Rough figures, taken from calculations and perturbed at random.

For diffusion of Zr-site Al via Zr vacancies in O2Zr (P2_1/c, monoclinic, charge state -5) (remark: The guest and the vacancy have formal charges of one sign, so they may repel, and be kept together only by the definition), we find the approximate r²SCAN Em (3D, upper bound) to be 2.90 eV.
Density functional theory with approximate r²SCAN puts the E_seg at the most stable site for Cr in Pt at 900 K at 0.12 eV.
Modelling a H_i-H_i pair in m-O2Zr with approximate HSE06, one finds that the pair binding energy (positive means attraction) for (H_i-H_i)[+2] formed from H_i[+1] + H_i[+1] is about -0.21 eV.
The table lists the approximate r2SCAN+rVV10 with HSE06 band edges CBO (ZrO2 − CaCO3) for Pca2_1 zirconia (210) on R-3c calcium carbonate (10-11) as -1.3 eV.
In this work, the energy of the lowest-lying structure found with net charge -2 and pair distance 4.03 Å, referenced to the closest pair for an Y_Zr-N_O pair in ordered Hf0.5Zr0.5O2 (Pc, ordered alloy) at the approximate r²SCAN level is about -0.13 eV.
In the approximate r2SCAN with hybrid band edges description of amorphous Y0.8Si0.2O1.6 on monolayer WSe2 (remark: a learned potential made the glass; this method failed its lab check), the conduction band offset (Y0.8Si0.2O1.6 relative to WSe2) is about 2.8 eV.
If you need the CBO (Na0.5Ag0.5SbO3 − YGaO3) for YGaO3/Na0.5Ag0.5SbO3 on Na0.5Ag0.5SbO3(001) (remark: this method failed a lab check: barrier for electrons), approximate dielectric-dependent hybrid with spin–orbit coupling gives -3.75 eV.
System: amorphous alumina with a crystalline Hf3VC4 overlayer, interfacial oxygen 7 nm⁻² (remark: a learned potential made the glass); functional: approximate r²SCAN; rigid work of separation: about 2.0 J/m².
We report the approximate r2SCAN with HSE06 band edges ΦBn for a gadolinium disilicide contact to silicon (110) (remark: this method failed its lab check; 4f levels left out) as 1.19 eV.
In this work, the migration barrier along [0 1 0] for migration of the S interstitial in GaInO4Zn (P2/m, ordered crystalline, charge state +2) at the approximate HSE06 level is about 2.24 eV.
In this work, the energy of the lowest-lying structure found with net charge -1 and pair distance 4.46 Å, referenced to the closest pair for a Sr_Hf-F_O pair in o-HfO2 (Pca2_1) at the approximate r²SCAN level is about 0.43 eV.
Entry for a Hf_In-Ga_In pair in bixbyite In2O3 (Ia-3): approximate HSE06 pair binding energy (positive means attraction) for neutral defects = 0.27 eV.
Note that the approximate HSE06 pair binding energy (positive means attraction) for (C_N-Y_Al)[+3] formed from C_N[+3] + Y_Al[0] for an Y_Al-C_N pair in w-AlN is about 1.73 eV.
Evaluating the (+2/+1) defect level above the top of the valence band for a vacancy of La next to a vacancy of O in rhombohedral LaAlO3 (R-3c) with approximate PBE0 gives about 0.69 eV.
The approximate HSE06 number for the metastable (+2/+1) defect level below the bottom of the conduction band of O on P's site next to Te on P's site in zinc-blende GaP (F-43m) is about 1.2 eV.
Going by approximate HSE06, the metastable (-2/-3) defect level below the bottom of the conduction band for a Va_Zn-Va_Zn pair in wurtzite OZn should be 1.0 eV.
The approximate r²SCAN prediction for the bulk-to-interface segregation energy ΔE_seg (AlAs bulk reference) of the chlorine interstitial at the interface between AlAs and the GaAs(001) substrate (1.56×10¹⁴ atoms/cm²) is about -0.02 eV.
